These calculated values have been blurred a little, so none is exact.

Within approximate DFT (r2SCAN), the (0/−1) CTL above the VBM for Al on Si's site next to C on O's site in α-quartz SiO2 (P3221) (remark: Al_Si–C_O(0) has rearranged away from the named sites; Al_Si–C_O(-1) is lower with its parts further apart) comes to about 3.02 eV.
Going by approximate hybrid DFT (HSE06), the metastable (0/−1) CTL below the CBM for the S_O-N_i associate in baddeleyite-type HfO2 (remark: S_O–N_i(0) can rearrange into a lower defect; S_O–N_i(-1) can rearrange into a lower defect; S_O–N_i can rearrange into a lower defect; a level of S_O–N_i may be missing) should be about 2.8 eV.
Checked the approximate PBE0 binding energy E_b ((La_Hf–F_i)^× formed from La_Hf^× + F_i^×, isolated defects minus complex) for La on Hf's site next to interstitial F in monoclinic HfO2 (P21/c) (remark: the host may rearrange around La_Hf–F_i(0); the host may rearrange around F_i(0); F_i can rearrange into a lower defect) and got 2.3 eV.
For the segregation energy with respect to a bulk site of sample 4 of an amorphous Ti0.33(Si,Ge)0.67 contact on Si0.5Ge0.5 with the C dopant next to 1 Ti at void site 2 of the film, approximate HSE06 with spin–orbit coupling yields -0.8 eV.
Checked the approximate DFT (r2SCAN) energy to transfer the dopant from the In0.25Ga0.75As interior to the interface for Cd_Ga or Cd_In at the In0.25Ga0.75As/GaAs(001) interface (1.56×10¹⁴ per cm²) and got 0.08 eV.
For reference, the approximate r2SCAN (Ansatz, unrelaxed, k points: 2, spin: False, spin orbit: False) Φ_Bn shift for antimony replacing silicon at site 3 (surrounded by 4 Co and 2 Si) in atomic plane 1 of sample 2 of an amorphous Co0.50Si0.50 contact on silicon is about -0.29 eV.
For the impurity-vacancy binding energy (positive for attraction) for Pt migration by the vacancy mechanism in Mo (Im-3m, bcc, on Mo's site, paired with a vacancy of Mo), the approximate DFT (r2SCAN) value is about 0.7 eV.
The approximate r2SCAN+rVV10 functional places the interfacial work of separation for RuO2(100) on a HfC(100) substrate at 1.50 J m-2.
For V_Ir-mediated Ti_Ir diffusion in Ir, the energy of the highest-lying transition state in which the impurity atom moves at the approximate DFT (r2SCAN) level of theory is about 1.59 eV.
With the approximate DFT (r2SCAN) functional, the upper-bound estimate of the three-dimensional migration energy barrier for Ag interstitial migration in gallium nitride (GaN) (singly positive) works out to 0.6 eV.
Approximate DFT (r2SCAN) | Zn on Ga's site next to a vacancy of Ga in wurtzite GaN (P63mc) (remark: Zn_Ga–v_Ga can rearrange into a lower defect) | binding energy E_b ((Zn_Ga–V_Ga)′′ formed from Zn_Ga′ + V_Ga′, isolated defects minus complex) | 0.26 eV
Checked the approximate DFT (r2SCAN) lowest calculated energy vs. the NN pair (charge +4, separation 4.74 Å) for the V_O-V_O associate in rhombohedral LaAlO3 and got 0.22 eV.
